Machine-learning estimates, not calculations

We ran ML-HSE06 on the K_Hf-F_i complex in monoclinic HfO2 [P21/c] and found that its neutral complex dissociation energy is 1.85 eV. When a nearest-neighbor pair of S replacing an O atom and Ni replacing a Si atom in Si2N2O [Cmc21] is calculated with ML-predicted HSE06, the binding energy for Ni_Si(-3) + S_O(0) → Ni_Si–S_O(-3) is 1.15 eV. We ran surrogate HSE06 on substitutional F on the O sublattice paired with La in place of one Mg atom in MgO [Fm-3m] and found that its Fermi-level-dependent binding energy at mid-gap is -0.48 eV. We ran ML-HSE06 on a complex of a carbon atom at an interstitial site and an extra, interstitial chlorine atom in diamond cubic Si [Fd-3m] and found that its pair binding energy at total charge -1 is 2.23 eV. When Ge occupying one Zr site paired with In on the Zr sublattice at nearest-neighbour distance in monoclinic ZrO2 [P21/c] is calculated with surrogate HSE06, the reaction energy gain for Ge_Zr(0) + In_Zr(-1) → Ge_Zr–In_Zr(-1) is 0.2 eV. When a nearest-neighbor pair of a gallium atom at an interstitial site and magnesium on the gallium site in β-Ga2O3 is calculated with estimated HSE06, the complex binding energy, Mg_Ga(-1) + Ga_i(+3) → Mg_Ga–Ga_i(+2) is 2 eV. When interstitial H beside Ga in place of one In atom in zinc-blende InP [F-43m] is calculated with ML-predicted HSE06, the binding energy (positive if they attract) (Ga_In(0) + H_i(-1) → Ga_In–H_i(-1)) is 0.22 eV. We ran surrogate HSE06 on a complex of Na substituting for Ca and Zr replacing a Ca atom in fluorite CaF2 and found that its binding energy for Na_Ca(-1) + Zr_Ca(+1) → Na_Ca–Zr_Ca(0) is 0.51 eV.